Estimates for ideal, clean interfaces

ML-r2SCAN+rVV10 run on YP(100) [Fm-3m]/SrSe(100) [Fm-3m] stack (remark: this method failed a lab check: work of separation) finished: work of separation = 0.5 J/m²
ML-r2SCAN+rVV10 run on F-43m NiMnSb(110) on R-3m Bi3Se4(0001) finished: work of separation = 1.2 J/m²
ML-r2SCAN+rVV10 run on SrSn2As2(0001) [R-3m]/CaCN2(01-12) [R-3m] stack (remark: this method failed a lab check: work of separation) finished: work of separation = 0.3 J/m²
ML-r2SCAN+rVV10 run on Fm-3m ThP(100) on F-43m CdSe(100) (remark: this method failed a lab check: work of separation) finished: work of separation = 1.3 J/m²
ML-r2SCAN+rVV10 run on TiN(001) deposited on B-type pentoxide-structured Nb2O5(100) (remark: this method failed a lab check: a work of adhesion's change between two substrates) finished: work of separation = 1.6 J/m²
ML-r2SCAN+rVV10 run on Fm-3m DyH2(111) on C2/m Sr2Ru3O10(100) finished: work of separation = 3.2 J/m²
ML-r2SCAN+rVV10 run on NbSi2(10-11) [P6_222]/NaHoS2(10-11) [R-3m] stack (remark: this method failed a lab check: work of separation) finished: work of separation = 1.2 J/m²
ML-r2SCAN+rVV10 run on Fm-3m Pd(111) on Pnma SrCaSi(001) (remark: this method failed a lab check: work of separation) finished: work of separation = 3 J/m²
ML-r2SCAN+rVV10 run on Pnma Ni2Si(001) on Fd-3m Y2Ti2O7(110) (remark: this method failed a lab check: work of separation) finished: work of separation = 1.7 J/m²
ML-r2SCAN+rVV10 run on Pm-3m YMg(110) on Pm-3m MgPd(110) finished: work of separation = 2.3 J/m²
ML-r2SCAN+rVV10 run on MoN(10-10) [P6_3mc]/ThN(100) [Fm-3m] stack finished: work of separation = 2.8 J/m²
ML-r2SCAN+rVV10 run on HfIr3(100) [Pm-3m]/Ba3Nb2O8(01-12) [R-3m] stack (remark: this method failed a lab check: work of separation) finished: work of separation = 1.4 J/m²
ML-r2SCAN+rVV10 run on Ta5N6(0001) [P6_3/mcm]/ZrGe2(010) [Cmcm] stack finished: work of separation = 2.9 J/m²
ML-r2SCAN+rVV10 run on WTe2(001) [Pmn2_1]/LaSeF(0001) [P6_3/mmc] stack (remark: this method failed a lab check: work of separation) finished: work of separation = 0.3 J/m²
ML-r2SCAN+rVV10 run on Fm-3m LiCl(100) on I41/a BaMoO4(001) finished: work of separation = 0.4 J/m²
ML-r2SCAN+rVV10 run on Ca(111) deposited on Ti-terminated aluminium diboride-structured TiB2(0001) (remark: this method has passed no lab check, and failed one on pairs that react) finished: work of separation = 2.2 J/m²